README: all listed values are machine-learned estimates of what the stated method would give and should not be cited as calculations or measurements. Some random noise has been added.

The surrogate r2SCAN value of the bulk-to-interface segregation energy for an interface between Ta2C and Si(001) containing substitutional Sb on the Si site (remark: an idealized interface) is -0.9 eV.
Note that the surrogate r2SCAN interface segregation energy for the Ni3Ge/Ge(001) interface with interstitial Cl (remark: an idealized interface) is -2.4 eV.
Evaluating the bulk-to-interface segregation energy for interstitial Co at the Pt2Ge/Si(001) interface (remark: an idealized interface) with surrogate r2SCAN gives about -1.9 eV.
Method: surrogate r2SCAN; property: segregation energy (negative when the best interface site is more stable than a site inside the semiconductor); structure: an extra Sc atom between lattice sites at the interface of NbIr on Si(110) (remark: an idealized interface); value: about -2.95 eV.
In the case of the Cr_i defect at an interface site in the amorphous Al0.6Ti0.4O1.7/Si(001) stack (remark: an idealized interface; a learned potential made the glass), the bulk-to-interface transfer energy (dopant energy at the best interface site minus that in the semiconductor) from surrogate r2SCAN is about -0.1 eV.
The predicted solute segregation energy (energy with the dopant at its preferred interface site less that with it in the semiconductor) for As at a site normally held by Ge at the boundary between Ge(001) and a film of ScSi (remark: an idealized interface), using surrogate r2SCAN, is -1.1 eV.
The segregation energy (dopant energy at the best interface site minus that inside the semiconductor) for the Se_Si substitutional defect at the interface of Si(110) with an overlayer of Na (remark: an idealized interface), according to surrogate r2SCAN, is about -2.8 eV.
Note that the surrogate r2SCAN best-site segregation energy for an extra Al atom between lattice sites located at the Si(001)/NiSb boundary (remark: an idealized interface) is -2.6 eV.
The table lists the surrogate r2SCAN best-site segregation energy (interface minus semiconductor interior) for the C_i defect at the boundary between SiGe(001) and a film of ZrGe2 (C49) (remark: an idealized interface) as -2.0 eV.
Based on surrogate r2SCAN, the best-site segregation energy (interface minus semiconductor interior) for a single As atom replacing Si at an interface site in the TaGe2 (CrSi2 type)/Si(001) stack (remark: an idealized interface) is estimated at -0.7 eV.
Within the surrogate r2SCAN approximation, the segregation energy per dopant atom for the Y3Ge5/Si(111) heterointerface hosting the Cr_i defect (remark: an idealized interface) takes the value about -1.0 eV.
For the Al_i defect located at the Si(001)/TiGa3 boundary (remark: an idealized interface), the surrogate r2SCAN segregation energy (energy change on moving the dopant from inside the semiconductor to its most stable interface site) is -1.27 eV.
This section concerns the Zn/SiGe(110) interface with a single Pd interstitial (remark: an idealized interface), whose interface segregation energy (referenced to the dopant inside the semiconductor, negative if the best interface site attracts it) in surrogate r2SCAN is about -2.3 eV.
Result for interstitial Ni located at the Si(001)/amorphous Y2O3 boundary (remark: an idealized interface; a learned potential made the glass), surrogate r2SCAN level, interfacial dopant segregation energy: about 0.0 eV.
We report the surrogate r2SCAN segregation energy (final minus initial energy as the dopant leaves the semiconductor interior for the best interface site) for an interface between Ta5Si3 (relaxed from COD 1528331) and SiGe(001) containing a single S interstitial (remark: an idealized interface) as about -3.5 eV.
